Output of a DFT surrogate for known or invented materials.

ML-hybrid DFT (HSE06) run on SrGeTeO6 (P312), I on O's site (remark: further charges may be stable) finished: E(+/0) - E_VBM = 3.97 eV
ML-hybrid DFT (HSE06) run on NH4CoBr3 (P-1), N vacancy (remark: further charges may be stable) finished: E(+/0) - E_VBM = 1.24 eV
ML-hybrid DFT (HSE06) run on GaIn₇O₁₂ (R3̄, #148), Inᵢ (remark: further charges may be stable) finished: E(+/0) - E_VBM = 2.77 eV
ML-hybrid DFT (HSE06) run on Na₃O₃SeV (P2₁/m, #11), v_V (remark: further charges may be stable) finished: E(+/0) - E_VBM = 2.54 eV
ML-r²SCAN+rVV10 with HSE06 band edges run on CuGeLa₃Se₇ (P6₃, #173), Zr_La (remark: further charges may be stable) finished: E(+/0) - E_VBM = 1.63 eV
ML-r²SCAN with HSE06 band edges run on Cu₇NiO₈ (Cm, #8), Oᵢ (remark: further charges may be stable) finished: E(+/0) - E_VBM = 0.61 eV
ML-r²SCAN with HSE06 band edges run on HfIn₂O₇Sn (C2, #5), In_Hf (remark: further charges may be stable) finished: E(+/0) - E_VBM = 0.55 eV
ML-r²SCAN+rVV10 with HSE06 band edges run on In2Te3 (I41md), Ho on Te's site (remark: further charges may be stable; 4f levels left out) finished: E(+/0) - E_VBM = 1.13 eV